A fitted model's guesses for materials that may not exist (not simulated directly):

We ran ML-r²SCAN on a learned potential's paths on sulfur vacancy migration in trigonal Np<sub>3</sub>AsS<sub>2</sub> (No. 164) (path: the easiest) and found that its barrier height for migration is 2.48 eV. When amorphous Hf69Y28Si3 oxynitride with 80% N is calculated with ML-r²SCAN with HSE06's shift (remark: a learned potential made the glass; this method failed a lab check), the predicted Tauc band gap is 2.88 eV. When monolayer MoSi2N4 on TiN(110) is calculated with ML-r²SCAN+rVV10 with HSE06 band edges (remark: this method failed a lab check), the n-type Schottky barrier is -0.09 eV. When a neutral oxygen-site vacancy (V<sub>O</sub>) in orthorhombic Ca<sub>2</sub>SiO<sub>4</sub> (No. 62) (O-rich) is calculated with ML-r²SCAN+U, the E<sub>form</sub> is 6.42 eV.